Surrogate-model predictions

MgO (space group Fm-3m), Be_Mg-Be_Mg pair / surrogate HSE06 / complex binding energy, Be_Mg(0) + Be_Mg(0) → Be_Mg–Be_Mg(0) 0.38 eV
wurtzite GaN, substitutional P on the N sublattice beside Mn in place of one Ga atom / estimated HSE06 / binding energy (Fermi level at the valence band's top) 0.68 eV
quartz-type GeO2, N_O-Cu_i complex / surrogate HSE06 / binding energy for all-neutral constituents 3.25 eV
cubic GaAs, one Cl atom in place of a host As atom and a vacant As site side by side / ML-estimated HSE06 / fixed-charge binding energy (q = +1) 1.13 eV
zircon, ZrSiO4, Na substituting for Zr next to Te replacing an O atom / surrogate HSE06 / binding energy (positive if they attract) (Na_Zr(-3) + Te_O(0) → Na_Zr–Te_O(-3)) 0.71 eV
monoclinic HfO2, Ba_Hf-Na_i pair / estimated HSE06 / binding energy (attraction positive) for Ba_Hf(0) + Na_i(+1) → Ba_Hf–Na_i(+1) 0.37 eV
hexagonal La2O3 (space group P-3m1), Ca at a site normally held by La next to the Na interstitial / ML-estimated HSE06 / binding energy associated with Ca_La(-1) + Na_i(+1) → Ca_La–Na_i(0) 0.42 eV
bixbyite In2O3, Se_O-Cl_i pair / surrogate HSE06 / energy gain upon Se_O(0) + Cl_i(+1) → Se_O–Cl_i(+1) 0.14 eV